Values estimated by a neural network for real and hypothetical materials:

[ML-r²SCAN+rVV10] C₂H₁₃NO₁₂S₂U in P1̄: Debye temperature θD = 318 K
[ML-DFT-r2SCAN] CaNi3In2 in P6/mmm: Debye temperature θD = 337 K
[ML-DFT-r2SCAN] Ba₃Sc₆Cd₃N₃O₄F₁₃ in P2₁: Debye temperature θD = 417 K
[ML-DFT-r2SCAN] Nb₂Rh₂InSb in I4̄2d: Debye temperature θD = 341 K
[ML-r²SCAN+rVV10] RhZr₂Te₄ in C2/m: Debye temperature θD = 257 K
[ML-DFT-r2SCAN] Cr8Co in I4/mmm: Debye temperature θD = 566 K
[ML-DFT-r2SCAN] Zr4BP in P4/mcc: Debye temperature θD = 486 K
[ML-DFT-r2SCAN] Cs₂NaMnTe₄N₆O₂ in P2₁/c: Debye temperature θD = 159 K
[ML-DFT-r2SCAN] scheelite-type silver metaperiodate: Debye temperature θD = 215 K
[ML-r²SCAN+rVV10] C12H13ClO2 in C2: Debye temperature θD = 292 K
[ML-DFT-r2SCAN] Sr₈Ti₄Hg₆N₃ in P4/mmm: Debye temperature θD = 230 K
[ML-r²SCAN+rVV10] Ca₆GeAs₂Se₃ in C2/m: Debye temperature θD = 335 K